Surrogate-model predictions

| crystal | symmetry | case | theory | remark | result |
|---|---|---|---|---|---|
| cubic BN | - | Ni interstitial adjacent to In at a site normally held by B | ML-estimated HSE06 | shallow levels aren't counted | (+1/0) level measured from the valence band maximum 3.1 eV |
| wurtzite GaN | P63mc | single La atom replacing Ga adjacent to the C-on-N substitution | surrogate HSE06 | shallow levels aren't counted | E(+1/0) − E_VBM 0.57 eV |
| bulk 2H-MoS2 | - | Fe on Mo's site next to a vacancy of Mo | surrogate HSE06 | shallow levels aren't counted | -1/-2 level, VBM-referenced 0.82 eV |
| cubic Y2O3 | Ia-3 | C on O's site next to interstitial Cl | ML-estimated HSE06 | shallow levels aren't counted | +5/+3 level relative to the VBM 2.21 eV |
| monoclinic HfO2 | P21/c | Mg on Hf's site next to P on O's site | ML-estimated HSE06 | shallow levels aren't counted | thermodynamic charge transition level (-1/-3) from the valence band 3.24 eV |
| diamond | - | P on C's site next to interstitial K | estimated HSE06 | shallow levels aren't counted | ε(+2/+1) above the valence band maximum 3.34 eV |
| 4H-SiC | P63mc | nearest-neighbour configuration of substitutional Sn on the C site and N occupying one C site | ML-estimated HSE06 | shallow levels aren't counted | position of the +2/+1 level above the VBM 0.26 eV |
| HfZrO4 | Pc | La on the Hf site paired with a Be atom at an interstitial site, an ordered alloy | surrogate HSE06 | shallow levels aren't counted | ε(-1/-3) above the valence band maximum 5.35 eV |
| wurtzite AlN | - | complex of a S atom occupying a N site and Y on the Al site | ML-predicted HSE06 | shallow levels aren't counted | +1/0 thermodynamic level (from VBM) 5.04 eV |
| alpha-quartz GeO2 | P3121 | lithium substituting for germanium paired with a copper interstitial | ML-predicted HSE06 | shallow levels aren't counted | energy of the 0/-1 transition above the valence band top 2.79 eV |
| rhombohedral LaAlO3 | R-3c | C on the Al sublattice next to one F atom in an interstitial position | surrogate HSE06 | shallow levels aren't counted | ε(+2/+1) referenced to the valence band edge 0.53 eV |
| zinc-blende AlAs | - | nearest-neighbor pair of a Co atom at an interstitial site and N replacing an As atom | ML-predicted HSE06 | shallow levels aren't counted | +1/0 level, VBM-referenced 1.79 eV |
| alpha-quartz SiO2 | P3221 | I_O-Li_i pair | ML-estimated HSE06 | shallow levels aren't counted | 0/-1 level, VBM-referenced 7.36 eV |
| germanium | - | Sn atom occupying a Ge site next to an extra, interstitial F atom | ML-HSE06 | shallow levels aren't counted | ε(+1/-1) referenced to the valence band edge 0.12 eV |
| corundum (Al2O3) | - | complex of Nb substituting for Al and an extra, interstitial F atom | estimated HSE06 | shallow levels aren't counted | energy of the +1/0 transition above the valence band top 4.21 eV |
| fluorite CaF2 | - | C_F-H_i complex | ML-HSE06 | shallow levels aren't counted | ε(-1/-3) − E_V 8.3 eV |
| wurtzite ZnO | - | rhenium atom occupying a zinc site paired with zirconium at a zinc site | ML-estimated HSE06 | shallow levels aren't counted | ε(+4/+3) above the valence band maximum 1.11 eV |
| zinc-blende GaAs | - | Ge_Ga-V_As complex | ML-predicted HSE06 | shallow levels aren't counted | transition level above valence band (+2/0) 0.52 eV |
| hexagonal La2O3 | P-3m1 | complex of Li substituting for La and Al on the La sublattice at nearest-neighbour separation | ML-predicted HSE06 | shallow levels aren't counted | transition level for +1/0 relative to the VBM 0.79 eV |
| diamond cubic Si | - | Au on Si's site next to Pt on Si's site | estimated HSE06 | shallow levels aren't counted | -1/-2 level relative to the VBM 1.04 eV |
| bixbyite In2O3 | Ia-3 | Ca on In's site next to Ge on In's site | estimated HSE06 | shallow levels aren't counted | transition level above valence band (+1/0) 0.47 eV |
| anatase TiO2 | - | Sr_Ti-K_i pair | estimated HSE06 | shallow levels aren't counted | +2/+1 thermodynamic level (from VBM) 0.77 eV |
| zinc-blende InP | F-43m | Cl occupying one P site next to N substituting for P | estimated HSE06 | shallow levels aren't counted | transition level above valence band (+2/+1) 1.06 eV |
| β-Si3N4 | - | one B atom in place of a host Si atom as a nearest neighbour of Se at a site normally held by N | estimated HSE06 | shallow levels aren't counted | ε(+1/0) referenced to the valence band edge 0.17 eV |
| monoclinic Ga2O3 | - | Sc on Ga's site next to Te on O's site | ML-estimated HSE06 | shallow levels aren't counted | transition level above valence band (+2/0) 1.71 eV |
| 2H-WS2 | P63/mmc | interstitial Cl next to interstitial K | ML-predicted HSE06 | shallow levels aren't counted | transition level above valence band (+1/0) 0.72 eV |
| zinc-blende GaP | - | Y on Ga's site next to interstitial Cu | ML-estimated HSE06 | shallow levels aren't counted | energy of the +1/-1 transition above the valence band top 1.91 eV |